formula & method & remark & result \\
\hline
amorphous Si39Co28Sr23Ti10 oxynitride with 28% N & an ML model of a learned potential & - & density 3.67 g/cm³ \\
amorphous Al30Mg29Ge22La19 oxide & ML-r2SCAN & a learned potential made the glass & formation energy -2.95 eV/atom \\